Estimated by a model fitted to DFT

Q: What does ML-predicted HSE06 give for Re on Hf's site next to S on O's site in monoclinic HfO2 [P21/c] (remark: shallow levels aren't counted)?
A: The (1+/0) charge transition level below the CBM is 2.14 eV.